# Approximate values from a learned model for known or invented materials (not calculations)

ML-r2SCAN+rVV10 gives rhombohedral Na₄CdAs₂ (R3̄m, rhombohedral) an n-type DOS effective mass of 0.20 m₀.

ML-r2SCAN+rVV10 gives C6H4N2S3 (Cc) an n-type DOS effective mass of 6 m₀.

ML-r2SCAN+rVV10 gives orthorhombic C₄H₇NTe₂S (P2₁2₁2₁, orthorhombic) an n-type DOS effective mass of 4 m₀.

ML-r2SCAN gives Li2TlScSe4 (I-42m) an n-type DOS effective mass of 0.7 m₀.

ML-r2SCAN+rVV10 gives hexagonal Ba₂NaCuBi₂ (P6̄2m, hexagonal) an n-type DOS effective mass of 0.4 m₀.

ML-r2SCAN gives trigonal SrSn₂S₃ (P3̄m1, trigonal) an n-type DOS effective mass of 0.4 m₀.

ML-r2SCAN predicts that hexagonal Y₂ScAlCdS₇ (P6₃, hexagonal) has an n-type DOS effective mass of 3 m₀.

ML-r2SCAN predicts that monoclinic Sn₄BiMoO₁₁ (Cm, monoclinic) has an n-type DOS effective mass of 0.6 m₀.

ML-r2SCAN+rVV10 predicts that rhombohedral PbBiAuS₃ (R3m, rhombohedral) has an n-type DOS effective mass of 0.5 m₀.

ML-r2SCAN predicts that orthorhombic BaAlO(BO₃) (Ccc2, orthorhombic) has an n-type DOS effective mass of 0.5 m₀.

ML-r2SCAN+rVV10 gives Ce4O4Br3Cl (Amm2) an n-type DOS effective mass of 1.4 m₀.

ML-r2SCAN+rVV10 gives trigonal Cs₄TiSiAg₄S₈ (P3m1, trigonal) an n-type DOS effective mass of 5 m₀.

ML-r2SCAN+rVV10 gives triclinic Ca₃SiO₄I₂ (P1̄, triclinic) an n-type DOS effective mass of 0.5 m₀.

ML-r2SCAN gives trigonal MgBe₄S₅ (P3m1, trigonal) an n-type DOS effective mass of 0.9 m₀.

ML-r2SCAN+rVV10 gives rhombohedral Ca₂Y₆SbSe₇ (R3̄m, rhombohedral) an n-type DOS effective mass of 0.9 m₀.

ML-r2SCAN+rVV10 predicts that monoclinic RbBiO₂ (C2/c, monoclinic) has an n-type DOS effective mass of 1.0 m₀.

ML-r2SCAN predicts that tetragonal ordered In₀.₅Al₀.₅SiS₃ (I4/mcm, tetragonal) has an n-type DOS effective mass of 1.5 m₀.

ML-r2SCAN predicts that triclinic TaTl₂Fe₂Ag₂S₉ (P1̄, triclinic) has an n-type DOS effective mass of 3 m₀.

ML-r2SCAN+rVV10 gives triclinic Rb₃In₂Si₄P₃ (P1, triclinic) an n-type DOS effective mass of 1.0 m₀.

ML-r2SCAN predicts that cubic ZnLa₂S₄ (Fd3̄m, cubic) has an n-type DOS effective mass of 0.3 m₀.

ML-r2SCAN+rVV10 predicts that monoclinic C₁₂H₁₂Br₄S₂ (C2/c, monoclinic) has an n-type DOS effective mass of 4 m₀.

ML-r2SCAN+rVV10 predicts that orthorhombic CdBeSe₂ (Pmn2₁, orthorhombic) has an n-type DOS effective mass of 0.19 m₀.

ML-r2SCAN predicts that triclinic Mg₃AlB₃As₅P (P1̄, triclinic) has an n-type DOS effective mass of 0.6 m₀.

ML-r2SCAN+U+rVV10 predicts that orthorhombic FeOBr (Pmn2₁, orthorhombic) has an n-type DOS effective mass of 10 m₀.

ML-r2SCAN+rVV10 gives NpPaAg2H4Cl16 (C2/c) an n-type DOS effective mass of 15 m₀.

ML-r2SCAN gives NaCa2GaF8 (Cmmm) an n-type DOS effective mass of 0.6 m₀.

ML-r2SCAN+U+rVV10 gives trigonal KYVBr₆ (P3̄1c, trigonal) an n-type DOS effective mass of 10 m₀.

ML-r2SCAN predicts that triclinic SrCaAs₂O₇ (P1̄, triclinic) has an n-type DOS effective mass of 0.5 m₀.

ML-r2SCAN predicts that trigonal YAlCF₂ (P3m1, trigonal) has an n-type DOS effective mass of 1.5 m₀.

ML-r2SCAN+rVV10 gives tetragonal K₁₄MgMn₂₁Pb₃S₃₂ (I4₁/acd, tetragonal) an n-type DOS effective mass of 5 m₀.

ML-r2SCAN+rVV10 predicts that triclinic CdH₁₀Mo₈O₁₂ (P1̄, triclinic) has an n-type DOS effective mass of 10 m₀.

ML-r2SCAN+rVV10 predicts that triclinic C₇Li₁₄ClBr₁₀NdO₆ (P1̄, triclinic) has an n-type DOS effective mass of 7 m₀.